Learned estimates of DFT results (not first-principles results):

formula, method, remark, interfacial work of separation [J/m²]
Pnma SrZrO3(001) on Pnma Mg2SiO4(100), ML-r2SCAN+rVV10, this method failed a lab check, 1.5
BaSi2O5(100) (Pnma)/Mg2PN3(100) (Cmc21) junction, ML-r2SCAN+rVV10, this method failed a lab check, 0.8
Ag2BaGeS4(001) (I-42m)/Cu2CdGeSe4(001) (I-42m) junction, ML-r2SCAN+rVV10, this method failed a lab check, 0.6
LaFeO3(100) (Pnma)/NbB(001) (Cmcm) junction, ML-r2SCAN+rVV10, this method failed a lab check, 2.7
I41/amd TaBO4(110) on Fm-3m CrN(100), ML-r2SCAN+rVV10, this method failed a lab check, 1.3
Pm-3m SrZrO3(110) on I-42d CuInS2(110), ML-r2SCAN+rVV10, this method failed a lab check, 1.2
TiN(100) (Fm-3m)/HfSiO4(100) (I41/amd) junction, ML-r2SCAN+rVV10, this method failed a lab check, 1.0
RuGa2(001) (Fddd)/BaNiF6(11-20) (R-3m) junction, ML-r2SCAN+rVV10, this method failed a lab check, 1.6
TaB(010) (Cmcm)/ZrO2(100) (Pca21) junction, ML-r2SCAN+rVV10, this method failed a lab check, 3.1
NaAlF4(010) (Cmcm)/Ba3P2O8(0001) (R-3m) junction, ML-r2SCAN+rVV10, this method failed a lab check, 0.5
LiPb(10-11) (R-3m)/La2Zr2O7(110) (Fd-3m) junction, ML-r2SCAN+rVV10, this method failed a lab check, 0.8
Im-3m Nb(111) on Ia-3 Dy2O3(110), ML-r2SCAN+rVV10, this method failed a lab check, 2.0
"CaAg(001) (Cmcm)/GaSb(100) (F-43m) junction, fit 2", ML-r2SCAN+rVV10, this method failed a lab check, 1.7
ScGe2(010) (Cmcm)/LaBi(100) (Fm-3m) junction, ML-r2SCAN+rVV10, this method failed a lab check, 1.4
Im-3m W(100) on P21/c NdS2(100), ML-r2SCAN+rVV10, this method failed a lab check, 2.6
"ScAs(100) (Fm-3m)/Cu(111) (Fm-3m) junction, fit 2", ML-r2SCAN+rVV10, this method failed a lab check, 1.9